Estimated by a model fitted to DFT

zinc-blende GaAs (space group F-43m), Ba_Ga-Ba_Ga complex
functional: surrogate HSE06
binding energy (positive if they attract) (Ba_Ga(0) + Ba_Ga(+1) → Ba_Ga–Ba_Ga(+1)): 0.65 eV

zinc-blende SiGe (space group F-43m), interstitial H paired with a Na interstitial, an ordered alloy
functional: ML-estimated HSE06
remark: shallow levels aren't counted
position of the +2/0 level above the VBM: 0.03 eV

MgO (space group Fm-3m), nearest-neighbour pair of F on the O sublattice and Lu on the Mg sublattice
functional: ML-estimated HSE06
remark: shallow levels aren't counted
transition level above valence band (+2/+1): 5.66 eV

monoclinic HfO2, nearest-neighbour configuration of one K atom in an interstitial position and an interstitial Li atom
functional: ML-estimated HSE06
remark: shallow levels aren't counted
E(+2/0) − E_VBM: 5.07 eV

rutile SnO2 (space group P42/mnm), complex of an interstitial Cu atom and interstitial H at nearest-neighbour separation
functional: ML-HSE06
remark: shallow levels aren't counted
transition level below conduction band (+2/0): 0.06 eV

wurtzite GaN, Ba_Ga-V_Ga pair
functional: estimated HSE06
remark: shallow levels aren't counted
transition level for +2/+1 relative to the VBM: 0.48 eV

monoclinic Ga2O3, As on O's site next to Cl on O's site
functional: ML-HSE06
remark: shallow levels aren't counted
energy of the +2/+1 transition above the valence band top: 2.14 eV

β-Si3N4, complex of a single Re atom replacing Si and the Sn-on-Si substitution at nearest-neighbour separation
functional: surrogate HSE06
remark: shallow levels aren't counted
-1/-2 ionization level above the VBM: 4.19 eV

zircon, ZrSiO4, Re interstitial with charge 0
functional: ML-estimated r2SCAN
diffusion barrier: 1.12 eV

Hf0.5Zr0.5O2 in hafnia's polar orthorhombic form, with Hf and Zr in alternate (001) planes, complex of O occupying one Hf site and the Li-on-Zr substitution at nearest-neighbour separation
functional: estimated HSE06
energy lowering upon pairing, Li_Zr(-1) + O_Hf(0) → Li_Zr–O_Hf(-1): 1.4 eV

alpha-SnO (space group P4/nmm), nearest-neighbor pair of a Li interstitial and a vacant Sn site
functional: ML-predicted HSE06
binding energy in the neutral charge state: 2.09 eV

4H-SiC, As substituting for Si and the Ti_C substitutional defect on neighbouring sites
functional: estimated HSE06
neutral-state association energy: 1.35 eV

alpha-quartz SiO2 (space group P3221), V_O vacancy beside tin on the silicon site
functional: surrogate HSE06
binding energy of the +2 complex: 1.24 eV

rhombohedral LaAlO3, V_Al-V_Al complex
functional: ML-estimated HSE06
fixed-charge binding energy (q = -6): -1.33 eV

silicon, one In atom in place of a host Si atom in the first coordination shell of the Ag-on-Si substitution
functional: surrogate HSE06
remark: shallow levels aren't counted
0/-1 ionization level above the VBM: 0.67 eV

cubic BN, C on N's site next to F on N's site
functional: ML-HSE06
fixed-charge binding energy for C_N(-1) + F_N(+2) → C_N–F_N(+1): 1.95 eV

zinc-blende ZnTe, 0 state of the Se_Te–V_Te complex
functional: ML-estimated r2SCAN
kinetic barrier to long-range diffusion: 1.96 eV

Al2O3 (space group R-3c), Br migration by the vacancy mechanism, corundum, on O's site, paired with a vacancy of O, charge +1
functional: estimated r2SCAN
migration barrier: 4.65 eV

bixbyite In2O3, O at a site normally held by In paired with Sn at a site normally held by In at nearest-neighbour distance
functional: ML-predicted HSE06
remark: shallow levels aren't counted
energy of the +1/0 transition below the conduction band bottom: 0.67 eV

zinc-blende InP (space group F-43m), extra Cl atom between lattice sites next to substitutional Zn on the In site
functional: ML-HSE06
binding energy with the Fermi level at the conduction band's bottom: -0.1 eV

ZrO2, Hf interstitial, q = +4, tetragonal
functional: surrogate r2SCAN
long-range migration barrier: 2.6 eV

ZnSe, interstitially diffusing Co in the -1 charge state, zinc-blende
functional: ML-predicted r2SCAN
long-range migration barrier: 0.62 eV

C (space group Fd-3m), Lu on C's site next to interstitial K
functional: ML-estimated HSE06
binding energy of the complex formed via Lu_C(+1) + K_i(+1) → Lu_C–K_i(+2): 0.81 eV

sinoite (Si2N2O), Li in place of one Si atom paired with an O_N substitution
functional: ML-estimated HSE06
remark: shallow levels aren't counted
transition level below conduction band (-1/-2): 4.54 eV